## a-ZrO$_{2}$/crystalline TaTlN$_{2}$ interface, with 7 interfacial O atoms per nm²
ML-DFT (r2SCAN) results
remark: a learned potential made the glass; this method failed a lab check
eWF: 4.73 eV

## manganese iron germanide MnFe$_{5}$Ge$_{3}$ (P6$_{3}$/mcm, no. 193), (0001) facet
ML-DFT (r2SCAN) results
E$_{surf}$: 1.32 J m⁻²

## bismuth copper oxide Bi$_{2}$CuO$_{4}$ (I4cm, no. 108), neutral missing O atom (V$_{\mathrm{O}}$), O-rich
ML-DFT (r2SCAN) results
energy of formation: 2.55 eV

## CaAs (P-62m), europium on the arsenic site, at the defect's most favorable μ limit
ML-r2SCAN+rVV10 with HSE06 band edges results
remark: further charges may be stable
defect formation enthalpy with the Fermi energy at midgap: 2.55 eV

## a-Al$_{2}$O$_{3}$/Si$_{3}$Pt interface
ML-DFT (r2SCAN) results
remark: a learned potential made the glass; this method failed a lab check
eWF: 4.08 eV

## NGO (NdGaO3) (R-3c), lead at the neodymium position, at the defect's most favorable μ limit
ML-r2SCAN with HSE06 band edges results
remark: further charges may be stable
defect formation enthalpy with the Fermi energy at midgap: 0.74 eV

## Ag5TeSe4 (P-1)
ML-DFT (LDA) results
bulk modulus B: 49.6 GPa

## Ag (111)–Ca-ended CaZrO$_{3}$ (010) interface
ML-r2SCAN+rVV10 results
remark: this method failed a lab check
W$_{sep}$: 0.78 J m⁻²